Neural-network predictions for known or invented materials (not first-principles results).

1. (0 1 0) Ag3H8 surface (P21/c, no. 14), from the bulk band edges: ML-DFT (r2SCAN) ionization potential 5.48 eV
2. GaCrSnO6 (P42nm), (110) surface, from the bulk band edges: ML-hybrid DFT (HSE06) ionization potential 7.67 eV
3. (1 0 0) Cd2ZnSi2O7 surface (P-421m, no. 113), from the bulk band edges: ML-hybrid DFT (HSE06) ionization potential 8.60 eV
4. CuNi2SeO6 (P1), (001) surface, from the bulk band edges: ML-hybrid DFT (HSE06) ionization potential 7.07 eV